Formula, Symmetry, Theory, Shear modulus of elasticity [GPa]
LaRh2GeSb, P4/nmm, ML-r2SCAN meta-GGA, 43.9
CsPdSn, "Pnma, orthorhombic", ML-r2SCAN+rVV10, 8.6
Sb4Te3S3, "Pmc21, orthorhombic", ML-r2SCAN+rVV10, 14.5
NaSr3Be3(GaO3)3F4, "R3m, rhombohedral", ML-r2SCAN meta-GGA, 44.8